ML-r²SCAN+rVV10 with HSE06 band edges predicts that I41/amd YPO4(100) on P-4m2 InGaAs2(100) [zincblende (110)] has a barrier height for holes going from YPO4 to InGaAs2 of -3.98 eV.